silver niobate/strontium hafnate heterojunction (substrate: SrTiO3(001)) | an ML model of a dielectric-dependent hybrid + SOC (remark: this method failed a lab check) | hole barrier from the first layer into the second 1.3 eV